Rough figures, taken from calculations and perturbed at random

Calculations on the +2 state of interstitial Hf atoms in zinc-blende GaSb (unpaired electrons: 2) with approximate r2SCAN (remark: If the spin changes on the way, to 0 unpaired electrons, the barrier in r2SCAN could be as low as 1.38 eV) yield a diffusion barrier (in all three dimensions) of 1.42 eV. Calculations on the +1 state of Cl_int in Al2O3 [R-3c] (corundum) with approximate r2SCAN yield an activation energy for migration (in all three dimensions) of 1.61 eV. With approximate r2SCAN, we obtain for the Co_Ni-V_Ni pair in orthorhombic NiSi an energy barrier for diffusion (excluding formation) (along [0 1 0]) of 2.25 eV. Calculations on interstitial H atoms, q = -1 in HfZrO4 (ordered ferroelectric) with approximate HSE06 yield a migration enthalpy (along [0 0 1]) of 0.73 eV. Calculations on interstitial Cu in charge state +1 in zinc-blende GaAs with approximate HSE06 yield a migration barrier (in all three dimensions) of 0.09 eV. Calculations on B migration by the vacancy mechanism in C [Fd-3m] (diamond-cubic, on C's site, paired with a vacancy of C, charge -1, unpaired electrons: 2) with approximate r2SCAN yield a kinetic barrier to long-range diffusion (in all three dimensions) of 4.23 eV. With approximate r2SCAN, we obtain for Cl migration by the interstitial mechanism in BeO [P63mc] (wurtzite, charge +1) an activation energy for migration (within the (0 0 1) plane) of 2.08 eV. Calculations on Ga migration by the interstitial mechanism in CaF2 [Fm-3m] (fluorite-type, charge +3) with approximate r2SCAN (remark: r2SCAN's barrier changed by -0.60 eV from the smaller supercell to the larger, so it may not be converged in the cell's size) yield a migration barrier (in all three dimensions) of 2.01 eV. With approximate r2SCAN, we obtain for Ru migration by the interstitial mechanism in SnO [P4/nmm] (tetragonal, charge +1, unpaired electrons: 1) (remark: The search reached its limit of time before it had tried every likely hop, so a lower path is likelier than usual) a migration energy (within the (0 0 1) plane) of 1.55 eV. Calculations on C migration by the vacancy mechanism in Y3Al5O12 [Ia-3d] (garnet, on O's site, paired with a vacancy of O, charge 0) with approximate r2SCAN yield an energy barrier for diffusion (excluding formation) (in all three dimensions) of 2.63 eV. Calculations on Ta in interstitial configuration in the +3 charge state in Ga2O3 [C2/m] (β-phase) with approximate HSE06 (remark: In r2SCAN a form with the displaced host atom further from the guest, or the host further rearranged, lies up to 0.5 eV below the lowest compact form) yield a hopping barrier for long-range diffusion (along [0 0 1]) of 1.27 eV. With approximate r2SCAN, we obtain for molybdenum hopping via vacancies in NiSi2 [Fm-3m] (fluorite-type, on Ni's site, paired with a vacancy of Ni) (remark: In r2SCAN the search met a form with two or more host atoms on other elements' sites, 2.7 eV under the path's top; The r2SCAN search in 96 sites also met a path whose top is at only about 2.5 eV) a migration barrier (in all three dimensions) of 3.17 eV.